Note: every value here is a machine-learned estimate of the named method's result; none was calculated or measured. Some random noise has been added.

The ML-estimated r²SCAN+rVV10 value of the separation energy per unit area (after relaxation, impurity kept on the side that minimizes the energy) for ε-TaN-structured TaN(11-20) coated with TiN(001), with 7.7e14 sulfur atoms per square centimetre at the boundary (remark: this method has passed no lab check, and failed one on pairs that react) is 0.4 J m-2.
We consider the In(101)/α-cristobalite-structured SiO₂(101) stack with an amount of nitrogen equivalent to 0.22 ML between the layers (remark: this method failed a lab check: a work of adhesion's change between two substrates), for which the ML-estimated r²SCAN+rVV10 work of separation after relaxation is 0.4 J m-2.
Note on a pair of adjacent defects in 1L WS₂ comprising substitutional phosphorus on the S site and bromine occupying one S site: defect-pair binding energy (all species neutral, positive for attraction) with ML-estimated HSE06 is 2.5 eV.
Here the segregation energy (energy change on moving the dopant from inside the semiconductor to its most stable interface site) for Zn on Ge(100) with carbon at an interstitial site at the interface (remark: an idealized interface) is given by ML-estimated r2SCAN as -2.6 eV.
With ML-estimated r2SCAN, the segregation energy (dopant energy at the best interface site minus that inside the semiconductor) for the Sn_Si substitutional defect at the buried interface of Pt₂Si-covered Si(111) (remark: an idealized interface) is -0.2 eV.
What does ML-estimated HSE06 give for the pairing energy for neutral defects (energy cost of separating the pair) of N on O's site next to interstitial C in rutile SnO2 (P42/mnm)? 2.8 eV.
Entry for an overlayer of In(101) on MgF₂(110) with an amount of sulfur equivalent to 0.18 ML at the buried interface (remark: this method failed a lab check: a work of adhesion's change between two substrates): ML-estimated r²SCAN+rVV10 relaxed work of separation (impurity left on the energetically preferred surface) = about 0.55 J m-2.
Result for a chlorine–silver defect pair (Cl_Si–Ag_Si) in elemental silicon, ML-estimated HSE06 level, binding energy (positive if they attract) (between neutral defects): 2.72 eV.
At the ML-estimated HSE06 level, the binding energy (positive if they attract) (between neutral defects) for a pair made of Zn replacing Ti and B replacing Ti in rutile (TiO$_2$) is about 0.07 eV.
If you need the relaxed separation work (lower of the values for leaving the impurity on the film or on the substrate) for the Cu(001)/MoB(112) interface after the addition of an amount of boron equivalent to 0.85 ML (remark: this method has passed no lab check, and failed one on pairs that react), ML-estimated r²SCAN+rVV10 gives about 3.4 J m-2.
Entry for the hydrogen-iron pair (H_O–Fe_i) in rutile germanium(IV) oxide: ML-estimated HSE06 binding energy (positive if they attract) (between neutral defects) = about 2.54 eV.
